Machine-learning estimates, not calculations

| Formula | Symmetry | Case | Functional | Result |
|---|---|---|---|---|
| wurtzite AlN | - | C on the N site next to P substituting for Al | ML-predicted HSE06 | Fermi-level-dependent binding energy at the conduction band's bottom -0.24 eV |
| alpha-quartz SiO2 | - | Ge on Si's site next to P on Si's site | surrogate HSE06 | energy released by the reaction Ge_Si(0) + P_Si(-1) → Ge_Si–P_Si(-1) 1.11 eV |
| zincblende SiGe | - | pair made of vanadium at the Si position and P at the Ge position, compositionally ordered alloy | ML-estimated HSE06 | E_bind (energy cost of separating the pair) for (P_Ge–vanadium_Si)^{0} from P_Ge^{+1} + vanadium_Si^{-1} 0.83 eV |
| HfO2 | Pca21 | W atom occupying a Hf site beside substitutional La on the Hf sublattice | ML-HSE06 | reaction energy gain for La_Hf(-1) + W_Hf(+2) → La_Hf–W_Hf(+1) 0.6 eV |
| bixbyite In2O3 | - | As on the O site paired with Se substituting for O | ML-predicted HSE06 | pair binding energy at total charge +7 -1.56 eV |
| β-Si3N4 | - | nearest-neighbor pair of Zr at a Si site and C at a Si site | surrogate HSE06 | Fermi-level-dependent binding energy at the conduction band's bottom 0.48 eV |
| zinc-blende ZnTe | - | 1NN complex of an extra N atom between lattice sites with Ca at a site normally held by Zn | surrogate HSE06 | neutral-state association energy 0.29 eV |
| wurtzite ZnO | P63mc | C on O's site next to Fe on Zn's site | estimated HSE06 | binding energy evaluated at the conduction band's bottom 0.76 eV |
| zinc-blende BAs | - | interstitial Cr next to interstitial Li | ML-estimated HSE06 | binding energy (positive if they attract) (between neutral defects) 0.46 eV |
| Si2N2O | Cmc21 | one H atom in an interstitial position in the first coordination shell of C at a site normally held by O | ML-HSE06 | pair binding energy at total charge -1 4.4 eV |
| wurtzite gallium nitride | - | Mg at the Ga position paired with vanadium at an interstitial site | surrogate HSE06 hybrid DFT | complex binding energy (Mg_{Ga}⁻¹ + vanadiumᵢ⁺¹ ⇌ (Mg_{Ga}-vanadiumᵢ)⁰, isolated defects minus complex) 0.9 eV |
| θ-Al2O3 | - | single C atom replacing O and an extra C atom between lattice sites on neighbouring sites | ML-HSE06 | binding energy associated with C_O(-2) + C_i(-2) → C_O–C_i(-4) -0.81 eV |
| 4H-SiC | - | As_Si-Mg_Si complex | ML-estimated HSE06 | binding energy (positive if they attract) (Fermi level at mid-gap) 0.9 eV |
| β-Ga2O3 | - | complex of F on the O site and a Ni atom at an interstitial site | surrogate HSE06 | charge-conserving binding energy for F_O(+1) + Ni_i(+1) → F_O–Ni_i(+2) -0.44 eV |
| tetragonal GeO2 | - | nearest-neighbor pair of Si in place of one Ge atom and a K atom occupying a Ge site | ML-HSE06 | binding energy (positive if they attract) (K_Ge(0) + Si_Ge(0) → K_Ge–Si_Ge(0)) 0.69 eV |
| bulk 2H-WSe2 | - | C on Se's site next to Si on W's site | estimated HSE06 | binding energy for E_F pinned at the valence band's top 0.31 eV |